Surrogate-model predictions

Calculations on a Li atom occupying a Zn site beside substitutional Hf on the Zn sublattice in wurtzite ZnO with ML-estimated HSE06 yield a binding energy (positive if they attract) (Hf_Zn(+2) + Li_Zn(-1) → Hf_Zn–Li_Zn(+1)) of 1.11 eV. With estimated HSE06, we obtain for the Sb_Zr-V_Zr pair in zircon, ZrSiO4 a binding energy associated with Sb_Zr(+1) + v_Zr(0) → Sb_Zr–v_Zr(+1) of 0.13 eV. With estimated HSE06, we obtain for Cl on the Si sublattice with one Al atom in place of a host C atom as its nearest neighbour in 4H-SiC in P63mc a pair binding energy (Al_C(0) + Cl_Si(+2) → Al_C–Cl_Si(+2)) of 2.92 eV. Calculations on bromine on the nitrogen site next to tantalum on the aluminum site in wurtzite AlN with ML-estimated HSE06 yield a binding energy (positive if they attract) (Br_N(0) + Ta_Al(0) → Br_N–Ta_Al(0)) of 1.44 eV. With ML-HSE06, we obtain for Mn at an interstitial site paired with interstitial Cu at nearest-neighbour distance in monoclinic HfO2 a binding energy (positive if they attract) (Cu_i(+2) + Mn_i(+3) → Cu_i–Mn_i(+5)) of -0.94 eV. With ML-estimated HSE06, we obtain for substitutional fluorine on the nitrogen sublattice paired with lanthanum substituting for gallium in wurtzite GaN in P63mc a neutral complex dissociation energy of 1.1 eV. Calculations on the Sc_Zn-Li_i pair in InGaZnO4 in P2/m (an ordered alloy) with surrogate HSE06 yield a binding energy (positive if they attract) (Sc_Zn(+1) + Li_i(+1) → Sc_Zn–Li_i(+2)) of -0.31 eV. With ML-estimated HSE06, we obtain for Zn on Hf's site next to a vacancy of O in Hf0.5Zr0.5O2 in hafnia's polar orthorhombic form, with Hf and Zr in alternate (001) planes a defect-pair binding energy for Zn_Hf(-2) + v_O(-2) → Zn_Hf–v_O(-4) of 0.71 eV. With surrogate HSE06, we obtain for a carbon atom occupying a sulfur site next to chlorine substituting for sulfur in zinc-blende ZnS an association energy for C_S(-2) + Cl_S(+1) → C_S–Cl_S(-1) of 1.01 eV. With ML-estimated HSE06, we obtain for the first-neighbour pair formed by the Ca_Ga substitutional defect and one B atom in place of a host Ga atom in monoclinic Ga2O3 a binding energy (positive if they attract) (Fermi level at the conduction band's bottom) of 0.42 eV. With estimated HSE06, we obtain for a complex of an interstitial O atom and the Ti-on-In substitution at nearest-neighbour separation in ZB InP a neutral complex dissociation energy of 0.35 eV. Calculations on a nearest-neighbor pair of a hydrogen atom at an interstitial site and cadmium at an aluminum site in θ-Al2O3 with ML-estimated HSE06 yield a binding energy associated with Cd_Al(-1) + H_i(+1) → Cd_Al–H_i(0) of 0.94 eV. Calculations on the Si_B-N_i complex in cubic BN with ML-HSE06 yield a E_B (neutral) of 4.15 eV. With estimated HSE06, we obtain for a tantalum atom occupying a silicon site paired with a lithium atom at an interstitial site in silicon a binding energy (positive if they attract) (Ta_Si(0) + Li_i(+1) → Ta_Si–Li_i(+1)) of 0.2 eV. Calculations on interstitial Fe next to interstitial H in CuAu-type InGaAs2 (an ordered alloy) with ML-estimated HSE06 yield a binding energy (positive if they attract) (Fe_i(+1) + H_i(+1) → Fe_i–H_i(+2)) of -0.15 eV. With ML-predicted HSE06, we obtain for a nearest-neighbor pair of a La interstitial and substitutional As on the Al sublattice in rhombohedral perovskite LaAlO3 a binding energy associated with As_Al(0) + La_i(+3) → As_Al–La_i(+3) of 0.74 eV.